Machine-learning estimates, not calculations

formula; theory; remark; interfacial work of separation [J m-2]
VIr3 (111) grown on HfTe2 (0001); ML-r2SCAN+rVV10; -; 1.09
Cu3Au (100) grown on BiInO3 (110); ML-r2SCAN+rVV10; this method failed a lab check: work of separation; 1.01
Co2B (101) grown on TiSi (210); ML-r2SCAN+rVV10; -; 3.84
Mn5Ge3 (10-10) grown on ErMg (100); ML-r2SCAN+rVV10; -; 2.7
SnO2 (100) grown on KHoS2 (10-11); ML-r2SCAN+rVV10; -; 0.5
P-43m Cu3TaSe4(110) on R-3c LaAlO3(01-12); ML-r2SCAN+rVV10; -; 1.01
Ba2ZnN2 (001) grown on CoO (100); ML-r2SCAN+rVV10; -; 1.06
B-terminated HfB2 (0001)/Pb (001) interface; ML-r2SCAN+rVV10; this method has passed no lab check, and failed one on pairs that react; 2.02
Sr3SnO (110) grown on TiN (100); ML-r2SCAN+rVV10; -; 0.61
Im-3m V(100) on P63/mmc Os(10-10); ML-r2SCAN+rVV10; -; 5.9
Ti (10-11) grown on LuPd (100); ML-r2SCAN+rVV10; -; 3.57
V6Si5 (110) grown on KInTe2 (100); ML-r2SCAN+rVV10; this method failed a lab check: work of separation; 1.45
Ti4O5 (001) grown on MgSe2 (100); ML-r2SCAN+rVV10; this method failed a lab check: work of separation; 1.34
Cu3TaSe4 (110) grown on LaRhO3 (001); ML-r2SCAN+rVV10; -; 1.39
SrZn2P2 (0001) grown on RuGa2 (001); ML-r2SCAN+rVV10; -; 1.61
PdAs2 (100) grown on LaRh (001); ML-r2SCAN+rVV10; -; 2.36
Cr (100) grown on KBr (100); ML-r2SCAN+rVV10; this method failed a lab check: work of separation; 0.34
TiAl3 (101) grown on Ca3PN (100); ML-r2SCAN+rVV10; this method failed a lab check: work of separation; 2.05
C2/m In2Si2O7(010) on Cmce P(010); ML-r2SCAN+rVV10; -; 0.62
YGa2 (10-11) grown on Rb2PtCl6 (110); ML-r2SCAN+rVV10; this method failed a lab check: work of separation; 1.17
α-W (110) grown on Ca2GeO4 (100); ML-r2SCAN+rVV10; this method failed a lab check: work of separation; 0.96
PtIn2 (110) grown on BaSrTi2O6 (100) [perovskite (110)]; ML-r2SCAN+rVV10; this method failed a lab check: work of separation; 0.89
P-4m2 Ga2AsP(100) [zincblende (110)] on P21/m Bi2In4S9(001); ML-r2SCAN+rVV10; -; 1.02
TiSi2 (001) [Fddd] grown on MgCl2 (0001); ML-r2SCAN+rVV10; this method failed a lab check: work of separation; 0.3